Surrogate-model predictions for possibly hypothetical materials:

We ran ML-HSE06 on Mn<sub>3</sub>Sb<sub>9</sub>Pd<sub>3</sub>S<sub>7</sub> [P2<sub>1</sub>/m] and found that its estimated energy band gap is 0.00 eV. We ran ML-HSE06 on HgTe<sub>2</sub> [P2<sub>1</sub>2<sub>1</sub>2<sub>1</sub>] and found that its estimated energy band gap is 0.94 eV. We ran ML-HSE06 on LiH<sub>3</sub>F<sub>4</sub> [R-3c] and found that its estimated energy band gap is 10.39 eV. When rhombohedral sodium niobium oxide [R3c] is calculated with ML-DD-RSH-CAM with spin-orbit coupling, the estimated energy band gap is 5.45 eV. When Y<sub>4</sub>HgMo<sub>3</sub>O<sub>16</sub> [P2/c] is calculated with ML-HSE06, the estimated energy band gap is 3.42 eV. When Tl<sub>2</sub>PtI<sub>6</sub> [P2<sub>1</sub>/c] is calculated with ML-HSE06, the estimated energy band gap is 1.38 eV. When Ca<sub>4</sub>HfP<sub>4</sub> [P4<sub>2</sub>/nmc] is calculated with ML-G0W0 with spin-orbit coupling, the estimated energy band gap is 2.04 eV. When K<sub>2</sub>Hf<sub>7</sub>Ag<sub>4</sub>Se<sub>10</sub>S<sub>7</sub> [P-1] is calculated with ML-HSE06+D3, the estimated energy band gap is 1.64 eV.